Sr₃SnO in No. 221, neutral O vacancy defect, μ_O at the O-rich limit by ML-r2SCAN+rVV10 => E_form 7.13 eV
Hf₅MnN₄ in No. 166, neutral N vacancy defect, μ_N at the N-rich limit by ML-r²SCAN => E_form 3.46 eV
Ru3PtN in Pnma, neutral N vacancy, N-rich by ML-r²SCAN => E_form 0.81 eV
Ga₄RhN₅ in No. 115, neutral N vacancy defect, μ_N at the N-rich limit by ML-r²SCAN => E_form 0.61 eV